Machine-learning estimates, not calculations

1. TaNi₂ (110)/indium monoselenide (0001) (P6₃/mmc) junction: ML-r²SCAN+rVV10 (remark: this method failed a lab check: work of separation) work of separation 1.18 J/m²
2. bismuth (011̄2)/chromium dioxide (100) junction: ML-r²SCAN+rVV10 work of separation 0.77 J/m²
3. tungsten carbide (101̄0)/lead chlorofluoride (001) junction: ML-r²SCAN+rVV10 (remark: this method failed a lab check: work of separation) work of separation 0.31 J/m²
4. V(110) on TaN(10−11) (ε-TaN structure): ML-r²SCAN+rVV10 (remark: this method has passed no lab check, and failed one on pairs that react) work of separation 4.63 J/m²
5. Mg₃NF₃ (100)/yttrium fluoride (010) junction: ML-r²SCAN+rVV10 work of separation 0.63 J/m²
6. neodymium scandate (001)/copper indium diselenide (110) junction: ML-r²SCAN+rVV10 work of separation 1.16 J/m²
7. cubic carbon (111)/cubic boron nitride (111)B junction: ML-r²SCAN+rVV10 work of separation 4.7 J/m²
8. magnesium stannide (111)/BeO₂H₂ (101) junction: ML-r²SCAN+rVV10 work of separation 0.68 J/m²
9. chromium aluminum carbide (0001)/tin disulfide (0001) junction: ML-r²SCAN+rVV10 (remark: this method failed a lab check: work of separation) work of separation 3.41 J/m²
10. P6/mmm ThNi2(10-11) on P63/mmc V2GaC(0001): ML-r²SCAN+rVV10 work of separation 3.98 J/m²
11. dimolybdenum carbide (101)/TlErS₂ (0001) junction: ML-r²SCAN+rVV10 (remark: this method failed a lab check: work of separation) work of separation 1.36 J/m²
12. bismuth diselenide (100)/Ba₃W₂O₉ (011̄2) junction: ML-r²SCAN+rVV10 work of separation 0.38 J/m²
13. silver chloride (100)/aluminum arsenide (100) junction: ML-r²SCAN+rVV10 work of separation 1.41 J/m²
14. calcium (111) on top of vanadium disilicide (0001): ML-r²SCAN+rVV10 (remark: this method has passed no lab check, and failed one on pairs that react) work of separation 1.92 J/m²
15. gallium (001)/lithium bromide (100) junction: ML-r²SCAN+rVV10 (remark: this method failed a lab check: work of separation) work of separation 0.32 J/m²
16. beryllium (101̄1)/cubic tantalum nitride (100) junction: ML-r²SCAN+rVV10 work of separation 2.64 J/m²
17. Zr₅Al₃C (101̄0)/copper germanium telluride (010) junction: ML-r²SCAN+rVV10 work of separation 2.27 J/m²
18. ditungsten carbide (010)/silver aluminum selenide (101) junction: ML-r²SCAN+rVV10 (remark: this method failed a lab check: work of separation) work of separation 2.32 J/m²
19. nickel monosilicide (001)/platinum manganese (110) junction: ML-r²SCAN+rVV10 work of separation 3.39 J/m²
20. ruthenium monosilicide (100)/hexagonal cadmium sulfide (101̄0) junction: ML-r²SCAN+rVV10 work of separation 1.17 J/m²
21. P21/m ZrTe3(001) on Pm-3m TmTl(100): ML-r²SCAN+rVV10 work of separation 2.17 J/m²
22. niobium (110)/copper indium telluride (001) junction: ML-r²SCAN+rVV10 (remark: this method failed a lab check: work of separation) work of separation 2.24 J/m²
23. molybdenum (110)/palladium (100) junction: ML-r²SCAN+rVV10 work of separation 5.02 J/m²
24. Fm-3m Cu(100) on F-43m TaRuSb(110): ML-r²SCAN+rVV10 (remark: this method failed a lab check: work of separation) work of separation 3.18 J/m²
25. Gd₃GaO₆ (110)/lithium bromide (100) junction: ML-r²SCAN+rVV10 work of separation 0.53 J/m²
26. AlB2-type yttrium disilicide (101̄0)/niobium phosphide (103) junction: ML-r²SCAN+rVV10 work of separation 1.84 J/m²
27. Fd-3m LaMg2(111) on P63/mmc ZrNi3(10-11): ML-r²SCAN+rVV10 work of separation 3.61 J/m²
28. Cu(111) on HfC(110) (rock salt structure): ML-r²SCAN+rVV10 (remark: this method has passed no lab check, and failed one on pairs that react) work of separation 3.62 J/m²
29. palladium diarsenide (110)/tribarium silicate (112) junction: ML-r²SCAN+rVV10 (remark: this method failed a lab check: work of separation) work of separation 0.57 J/m²
30. rhenium (0001) on top of layered boron nitride-type boron nitride (0001): ML-r²SCAN+rVV10 (remark: this method failed its lab check) work of separation 0.57 J/m²
31. P63/mmc Be(10-10) on P-3m1 CaMg2Bi2(0001): ML-r²SCAN+rVV10 (remark: this method failed a lab check: work of separation) work of separation 1.2 J/m²
32. Fd-3m CoCr2O4(100) on P4/nmm SrHBr(001): ML-r²SCAN+rVV10 work of separation 1.04 J/m²